Si0.59375Ge0.40625/Si0.8125Ge0.1875 on Si(001) by ML-HSE06 with spin–orbit coupling -> estimated band gap of Si$_{0.8125}$Ge$_{0.1875}$ 0.98 eV
GaAs0.8125P0.1875/In0.5Al0.5P on GaSb(001) by ML-HSE06 with spin–orbit coupling -> estimated band gap of In$_{0.5}$Al$_{0.5}$P 1.20 eV
Al0.6875Ga0.3125As0.5625Sb0.4375/In0.4375Al0.375Ga0.1875As0.75Sb0.25 on GaSb(001) by ML-HSE06 with spin–orbit coupling -> estimated band gap of In$_{0.4375}$Al$_{0.375}$Ga$_{0.1875}$As$_{0.75}$Sb$_{0.25}$ 0.68 eV
In$_{0.8125}$Al$_{0.1875}$As$_{0.5}$P$_{0.5}$–Al$_{0.125}$Ga$_{0.875}$As$_{0.75}$Sb$_{0.25}$ heterointerface (substrate: InP(001)) by ML-HSE06 with spin–orbit coupling -> estimated band gap of Al$_{0.125}$Ga$_{0.875}$As$_{0.75}$Sb$_{0.25}$ 0.78 eV
Hg$_{0.4375}$Cd$_{0.5625}$S–In$_{0.375}$Al$_{0.625}$As heterointerface (substrate: InAs$_{0.625}$P$_{0.375}$(001)) by ML-HSE06 with spin–orbit coupling -> estimated band gap of In$_{0.375}$Al$_{0.625}$As 1.34 eV
In0.75Al0.25P0.9375Sb0.0625/GaAs0.5625P0.4375 on ZnSe(001) by ML-HSE06 with spin–orbit coupling -> estimated band gap of GaAs$_{0.5625}$P$_{0.4375}$ 1.70 eV
CdS$_{0.25}$Se$_{0.4375}$Te$_{0.3125}$–In$_{0.75}$Al$_{0.25}$As$_{0.25}$P$_{0.75}$ heterointerface (substrate: GaSb(110)) by ML-HSE06 with spin–orbit coupling -> estimated band gap of In$_{0.75}$Al$_{0.25}$As$_{0.25}$P$_{0.75}$ 0.86 eV
Hg$_{0.5}$Zn$_{0.5}$S$_{0.0625}$Se$_{0.4375}$Te$_{0.5}$–Cd$_{0.8125}$Mg$_{0.1875}$S$_{0.875}$Se$_{0.125}$ heterointerface (substrate: Zn$_{0.125}$Cd$_{0.875}$Se(001)) by ML-HSE06 with spin–orbit coupling -> estimated band gap of Cd$_{0.8125}$Mg$_{0.1875}$S$_{0.875}$Se$_{0.125}$ 2.17 eV
InAs–In$_{0.375}$Al$_{0.625}$As heterointerface (substrate: In$_{0.82}$Al$_{0.18}$As(001)) by ML-HSE06 with spin–orbit coupling -> estimated band gap of In$_{0.375}$Al$_{0.625}$As 1.33 eV
AlP$_{0.75}$Sb$_{0.25}$–In$_{0.875}$Ga$_{0.125}$As heterointerface (substrate: GaAs(001)) by ML-HSE06 with spin–orbit coupling -> estimated band gap of In$_{0.875}$Ga$_{0.125}$As 0.401 eV
Zn$_{0.375}$Cd$_{0.625}$Se–GaP$_{0.625}$Sb$_{0.375}$ heterointerface (substrate: GaAs(110)) by ML-HSE06 with spin–orbit coupling -> estimated band gap of GaP$_{0.625}$Sb$_{0.375}$ 1.31 eV
Hg0.3125Cd0.6875Te/Hg0.375Cd0.625S0.3125Te0.6875 on CdTe(001) by ML-HSE06 with spin–orbit coupling -> estimated band gap of Hg$_{0.375}$Cd$_{0.625}$S$_{0.3125}$Te$_{0.6875}$ 0.466 eV
In0.0625Ga0.9375N/In0.0625Al0.9375N on Al0.5Ga0.5N(10−10) by ML-HSE06 with spin–orbit coupling -> estimated band gap of In$_{0.0625}$Al$_{0.9375}$N 4.93 eV
GaAs–GaAs$_{0.3125}$P$_{0.6875}$ heterointerface (substrate: AlAs$_{0.5}$P$_{0.5}$(001)) by ML-HSE06 with spin–orbit coupling -> estimated band gap of GaAs$_{0.3125}$P$_{0.6875}$ 1.91 eV
Zn$_{0.1875}$Mg$_{0.8125}$Se–MgSe$_{0.75}$Te$_{0.25}$ heterointerface (substrate: Zn$_{0.25}$Cd$_{0.75}$Se(001)) by ML-HSE06 with spin–orbit coupling -> estimated band gap of MgSe$_{0.75}$Te$_{0.25}$ 2.88 eV
GaAs$_{0.6875}$P$_{0.3125}$–Si$_{0.65625}$Ge$_{0.34375}$ heterointerface (substrate: GaAs(110)) by ML-HSE06 with spin–orbit coupling -> estimated band gap of Si$_{0.65625}$Ge$_{0.34375}$ 0.91 eV